Machine-learning estimates for known or invented materials (not calculations).

AgCa2O(BO3) [#14], V_O[0] center, in the oxygen-rich limit
functional: ML-HSE06 hybrid DFT
formation energy E_f: 4.0 eV

CsDyZnTe3 [Cmcm], (001) surface
functional: ML-r2SCAN meta-GGA
remark: 4f levels left out
VBM depth below vacuum: 4.7 eV

Al [#194], dilute-limit Au incorporation
functional: ML-r2SCAN meta-GGA
ΔH_sol (elemental solute reference): -0.4 eV

Tl3NbSe4 [#164]
functional: ML-r2SCAN meta-GGA
predicted energy gap: 1.6 eV

Y2C on β-Ga2O3(-201)
functional: ML-r2SCAN with HSE06 band edges
remark: this method failed a lab check
φ_Bn: -0.2 eV

LaIr5 on GaAs(001)
functional: ML-r2SCAN meta-GGA
interface energy: -0.5 J/m^2

Fe(110) on CaO(110) (rock salt structure)
functional: ML-r2SCAN+rVV10 with HSE06 band edges
φ_Bn: 1.8 eV

Cs6Li2TePt3O13(111) slab [#10]
functional: ML-r2SCAN meta-GGA
VBM depth below vacuum: 3.3 eV

monolayer α-In2Se3 (tetrahedral In down) on Ti3C2Cl2
functional: ML-r2SCAN+rVV10 with HSE06 band edges
remark: this method failed a lab check
φ_Bn: 0.6 eV

Y2MnSbO7 [C2/m]
functional: ML-r2SCAN meta-GGA
average LTC at 300 K excluding isotope scattering, from r2SCAN Boltzmann transport calculations: 4 W/mK

In0.25Ga0.75As0.3125P0.6875/Al0.875Ga0.125P on GaP0.875Sb0.125(001)
functional: ML-HSE06+SOC
remark: this method failed a lab check
CBM of Al0.875Ga0.125P relative to In0.25Ga0.75As0.3125P0.6875: -0.5 eV

AgBSe2 [Cc]
functional: ML-r2SCAN+rVV10
average LTC at 300 K excluding isotope scattering, from r2SCAN Boltzmann transport calculations: 0.6 W/mK